Within ML-r²SCAN+rVV10, Te and Ga on each other's sites in GaAsTe in Pnma (charge: 0) is found to have a ΔE for site exchange of a nearby atom pair of 2.59 eV.
the AuZn/AlGaN₂ (0001̄) metal-semiconductor junction was studied in ML-r²SCAN with HSE06 band edges (remark: this method failed a lab check), where its φ_Bn equals 2.60 eV.
the TiAl (101)/YF₃ (111) interface was studied in ML-r²SCAN+rVV10 with HSE06 band edges, where its φ_Bn equals 3.29 eV.
Y₃Cr₃Mo₂As₃O₅ in P4/nmm, tetragonal was studied in ML-DFT-PBEsol, where its intrinsic resistivity at 300 K equals 68 uOhm cm.
the In₀.₆₂₅Ga₀.₃₇₅As₀.₆₈₇₅P₀.₃₁₂₅–In₀.₂₅Al₀.₇₅As₀.₇₅Sb₀.₂₅ heterointerface, coherently strained to (001)-oriented GaSb was studied in ML-HSE06 with spin–orbit coupling (remark: this method failed a lab check), where its valence band step from In₀.₂₅Al₀.₇₅As₀.₇₅Sb₀.₂₅ to In₀.₆₂₅Ga₀.₃₇₅As₀.₆₈₇₅P₀.₃₁₂₅ equals 0.05 eV.
Within ML-r²SCAN+U, Ba₂CuNaMn₂F₁₄ in C2/c, monoclinic is found to have a m_h of 24.2 m₀.
CaF₂ (110)/BaTiS₃ (100) [P4mm], coincidence cell 2 was studied in ML-r²SCAN+rVV10 with HSE06 band edges, where its valence band step from BaTiS₃ to CaF₂ equals -4.30 eV.
Ba₃Cu(011) surface in Pnma, orthorhombic was studied in ML-DFT-r2SCAN, where its E_surf equals 0.34 J/m².
Y₂TaBiO₇ in Cm, monoclinic was studied in ML-DFT-r2SCAN, where its ΔE_f equals -3.08 eV per atom.
CdSe in P6₂22, hexagonal was studied in ML-HSE06+D3, where its ΔE_f equals -0.61 eV per atom.
Within ML-DFT-HSE06, the point defect Ce_Cd in Cu₂CdSiSeS₃ in Cm, monoclinic (remark: further charges may be stable) is found to have a donor level (1+/0) above E_v of 1.94 eV.
Ge₂₉Sb₂₉Te₁₇Se₂₅ glass was studied in ML-r²SCAN with HSE06's shift (remark: a learned potential made the glass; this method failed a lab check), where its predicted Tauc bandgap E_g equals 0.50 eV.